| formula | theory | remark | result |
|---|---|---|---|
| a-Ge0.69Al0.24Mg0.07O1.5N0.2 | ML-r2SCAN | a learned potential made the glass | estimated band gap including tail states 3.06 eV |
| a-Ge37Al21Te21S15Sb6 | ML-HSE06 | a learned potential made the glass | estimated band gap (tail states excluded) 1.81 eV |
| amorphous Ge22Si11Se59S8 | ML-HSE06 | a learned potential made the glass | estimated band gap (tail states excluded) 2.43 eV |
| amorphous Si93Mg7 oxide | ML-HSE06 | a learned potential made the glass | estimated band gap including tail states 6.00 eV |
| a-GeO2-Y2O3-Al2O3 (molar ratio 85.1:10.9:4) | ML-HSE06 | a learned potential made the glass | estimated band gap including tail states 4.75 eV |
| a-La2O3-SiO2-Sc2O3 (molar ratio 43.1:46.2:10.8) | ML-r2SCAN | a learned potential made the glass | estimated band gap including tail states 4.33 eV |
| a-Se43As28Ge19Te10 | ML-HSE06 | a learned potential made the glass | estimated band gap (tail states excluded) 1.91 eV |
| amorphous As66Mg24Ti10 oxynitride with 6% N | ML-r2SCAN | a learned potential made the glass | estimated band gap including tail states 2.86 eV |
| amorphous Ta42La33Si25 oxide | ML-HSE06 | a learned potential made the glass | estimated band gap including tail states 5.15 eV |
| amorphous Sc2O3-doped Ga2O3 (9 mol% Sc2O3) | ML-HSE06 | a learned potential made the glass | estimated band gap including tail states 4.20 eV |
| amorphous Si67Ta33 oxide | ML-HSE06 | a learned potential made the glass | estimated band gap including tail states 5.29 eV |
| a-Si38As24S22Ga16 | ML-r²SCAN+D3 | a learned potential made the glass | estimated band gap (tail states excluded) 1.70 eV |
| a-La2O3-MgO-SiO2 (molar ratio 34.2:48.3:17.4) | ML-r2SCAN | a learned potential made the glass | estimated band gap including tail states 3.93 eV |
| amorphous As41Ge18Ga13Te17Se11 | ML-r²SCAN+D3 | a learned potential made the glass | estimated band gap (tail states excluded) 1.28 eV |
| a-Al2O3-MgO-ZrO2 (molar ratio 28.2:43.6:28.2) | ML-r2SCAN | a learned potential made the glass | estimated band gap including tail states 4.01 eV |
| a-Se72Sn18Sb10 | ML-HSE06 | a learned potential made the glass | estimated band gap (tail states excluded) 1.61 eV |